# Machine-learning estimates for real and hypothetical materials

## MnHf8MoN12 in C2/m, (10-2) surface
ML-LDA results
work function φ: 3.31 eV